Machine-learning estimates, not calculations

compound; method; remark; work of separation [J m-2]
cubic calcium(111) deposited on α-Ga(001); ML-predicted r2SCAN+rVV10; -; 1.9
cubic lead sulfide (111) deposited on trigonal zirconium disulfide (0001); ML-predicted r2SCAN+rVV10; -; 0.3
cubic Pd3Sn(100) deposited on tetragonal calcium peroxide (001); ML-predicted r2SCAN+rVV10; this method failed a lab check: work of separation; 1.3
monoclinic molybdenum dioxide (010) deposited on rhombohedral ZnPdF6(01-12); ML-predicted r2SCAN+rVV10; this method failed a lab check: work of separation; 1.7
CsCl-type NdCd(110) deposited on cubic magnesium stannide (110); ML-predicted r2SCAN+rVV10; this method failed a lab check: work of separation; 1.5
C40 niobium digermanide (0001) deposited on hexagonal Ta5N6(0001); ML-predicted r2SCAN+rVV10; -; 3
β′-NbRu(110) deposited on monoclinic yttrium orthosilicate (20-1); ML-predicted r2SCAN+rVV10; this method failed a lab check: work of separation; 2
Fm-3m CoSi2(111) on Pm-3m LiTl(111); ML-predicted r2SCAN+rVV10; -; 1.7